Machine-learning estimates, not calculations

According to ML-HSE06, substitutional As on the Zr sublattice paired with Y in place of one Zr atom in monoclinic ZrO2 has a binding energy associated with As_Zr(-3) + Y_Zr(-1) → As_Zr–Y_Zr(-4) of -0.35 eV.

At the ML-estimated HSE06 level, a nearest-neighbor pair of a C_i interstitial and a W_Hf substitution in polar orthorhombic HfO2 (remark: shallow levels aren't counted) shows a transition level above valence band (-6/-8) of 6 eV.

At the surrogate HSE06 level, the N_O substitutional defect and substitutional Zn on the Ga site side by side in InGaZnO4 [P2/m] (an ordered alloy) (remark: shallow levels aren't counted) shows a +3/-1 ionization level above the VBM of 1.61 eV.

According to estimated r2SCAN, the -2 state of Ca-site Zr with an adjacent Ca vacancy in CaF2 (fluorite-type) has a long-range migration barrier of 2.37 eV.